Output of a DFT surrogate for possibly hypothetical materials:

tetragonal PrSF(001) on a rhombohedral NaInSe₂(10-14) substrate by ML-r²SCAN+rVV10 with HSE06 band edges (remark: 4f levels left out) => valence band lineup (PrSF measured from NaInSe₂) -0.7 eV
hexagonal MnTe(0001) on a cubic SrZrO₃(100) substrate, coincidence cell 2 by ML-r²SCAN+rVV10 with HSE06 band edges => valence band lineup (MnTe measured from SrZrO₃) 0.6 eV
rhombohedral KTbS₂(0001) on a cubic PbS(110) substrate by ML-r²SCAN+rVV10 with HSE06 band edges (remark: 4f levels left out) => valence band lineup (KTbS₂ measured from PbS) -0.2 eV
trigonal CaMg₂As₂(0001) on a monoclinic ZnSiO₃(100) substrate by ML-r²SCAN+rVV10 with HSE06 band edges => valence band lineup (CaMg₂As₂ measured from ZnSiO₃) 3.8 eV
R-3m KErTe2(10-14) on P63/mmc BN(0001) by ML-r²SCAN+rVV10 with HSE06 band edges (remark: 4f levels left out) => valence band lineup (KErTe₂ measured from BN) 2.3 eV
P2/c InTaO4(010) on P63/mmc Zr2N2S(0001), fit 2 by ML-r²SCAN+rVV10 with HSE06 band edges => valence band lineup (InTaO₄ measured from Zr₂N₂S) -2.4 eV
rhombohedral NaBiO₃(0001) on a cubic SiC₂N₄(111) substrate by ML-r²SCAN+rVV10 with HSE06 band edges => valence band lineup (NaBiO₃ measured from SiC₂N₄) -1.4 eV
rhombohedral BaSnF₆(10-10) on a rhombohedral GeTe(11-20) substrate by ML-r²SCAN+rVV10 with HSE06 band edges => valence band lineup (BaSnF₆ measured from GeTe) -6.5 eV
P42/mnm ZnF2(110) on Cmcm KCuO2(110) by ML-r²SCAN+rVV10 with HSE06 band edges => valence band lineup (ZnF₂ measured from KCuO₂) -2.9 eV
cubic Ar(100) on a cubic ScAuSn(100) substrate, coincidence cell 2 by ML-r²SCAN+rVV10 with HSE06 band edges => valence band lineup (Ar measured from ScAuSn) -7.1 eV
hexagonal MoTe₂(0001) on a tetragonal CuInS₂(110) substrate by ML-r²SCAN+rVV10 with HSE06 band edges => valence band lineup (MoTe₂ measured from CuInS₂) 0.3 eV
Fm-3m KF(100) on P42/mnm GeO2(101) by ML-r²SCAN+rVV10 with HSE06 band edges => valence band lineup (KF measured from GeO₂) -0.7 eV
P-6m2 InSe(0001) on F-43m GaN(110), fit 3 by ML-r²SCAN+rVV10 with HSE06 band edges => valence band lineup (InSe measured from GaN) 0.7 eV
P63mc MgTe(10-10) on Pa-3 RuTe2(110) by ML-r²SCAN+rVV10 with HSE06 band edges => valence band lineup (MgTe measured from RuTe₂) -0.4 eV
tetragonal Si₃Ge(112) [diamond structure (110)] on a trigonal Tm₂O₂S(0001) substrate by ML-r²SCAN+rVV10 with HSE06 band edges (remark: 4f levels left out) => valence band lineup (Si₃Ge measured from Tm₂O₂S) 2.5 eV
cubic ScPdSb(100) on a rhombohedral CrCl₃(0001) substrate by ML-r²SCAN+rVV10 with HSE06 band edges => valence band lineup (ScPdSb measured from CrCl₃) 3.3 eV